Ti3Te2 (space group I4/mmm, tetragonal) by ML-r2SCAN+rVV10 => interband ε2 (1.5 eV) 15
CdBa2O2F2 (space group I4/mmm, tetragonal) by ML-DFT-r2SCAN => cohesive energy 4.7 eV/atom
ZnScCrS4 (space group Imma) by ML-r2SCAN shifted to the HSE06 gap => birefringence at 589 nm 0.06
ZnCdSeS (space group Pna21, orthorhombic) by ML-r2SCAN+rVV10 and r2SCAN => largest shear d 9 pC/N